Formula, Space group, Case, Theory, Remark, Result
GeSBr2, Pna21, (010) surface, ML-r2SCAN meta-GGA, -, surface energy 0.03 J/m2
Pd4Se(100)/Mg2Sn(111), -, -, ML-r2SCAN+rVV10 with HSE06 band edges, this method failed a lab check, barrier height Φ_Bn 0.16 eV
Rb3Na3Al6Br8F16, R-3, -, ML-r2SCAN+rVV10, -, electron effective mass m* 0.47 m_e
"Ta2B/Si(001), with segregated Pt", -, -, ML-r2SCAN meta-GGA, -, interfacial energy γ 0.81 J/m2
SrNi2Ga3, No. 63, -, ML-r2SCAN meta-GGA, -, heat of formation -0.49 eV/atom
Na7Sc8Mg9, No. 164, -, "ML-r2SCAN, quasi-harmonic to first order", -, α_V/3 at 300 K (r2SCAN) 22.7 ×10⁻⁶ K⁻¹
V21Sb4S29, C2/c, (10-1) surface, ML-r2SCAN+rVV10, -, work function Φ 4.87 eV
MgTe2PtRh2, No. 71, -, ML-r2SCAN meta-GGA, -, B_0 121 GPa
OsO2/SiGe(001), -, -, ML-r2SCAN meta-GGA, -, interfacial energy γ -3.18 J/m2
BaLiS3, No. 62, -, ML-r2SCAN meta-GGA, -, static ε_r 10.9
Ir(001) coating on CaSnO3(001), -, -, ML-r2SCAN+rVV10 with HSE06 band edges, -, barrier height Φ_Bn 1.13 eV
Au4CeP, P-3m1, -, ML-r2SCAN meta-GGA, -, B_0 107 GPa